These calculated values have been blurred a little, so none is exact

compound & system & functional & remark & result \\
\hline
monoclinic hafnium(IV) oxide & Ta atom occupying a Hf lattice site next to a C atom occupying an O lattice site & approximate HSE06 & C_O–Ta_Hf(+7) may not be converged; the host may rearrange around C_O(+6); C_O(+6) may not be converged & binding energy (positive if they attract) (C_O(+6) + Ta_Hf(+1) → C_O–Ta_Hf(+7)) -2.39 eV \\
cubic scandium sesquioxide & Si atom occupying a Sc lattice site next to a Si atom occupying a Sc lattice site & approximate HSE06 & - & binding energy (positive if they attract) (between neutral defects) 0.6 eV \\
monoclinic zirconium(IV) oxide & Ge atom occupying a Zr lattice site next to a Ca atom occupying a Zr lattice site & approximate HSE06 & the host may rearrange around Ca_Zr–Ge_Zr(0); the host may rearrange around Ca_Zr(0) & binding energy (positive if they attract) (between neutral defects) 0.78 eV \\
sphalerite (zinc monosulfide) & vacancy on the Zn sublattice next to an Ag atom occupying a Zn lattice site & approximate HSE06 & Ag_Zn–v_Zn can rearrange into a lower defect & binding energy (positive if they attract) (Ag_Zn(-1) + v_Zn(-2) → Ag_Zn–v_Zn(-3)) -0.79 eV \\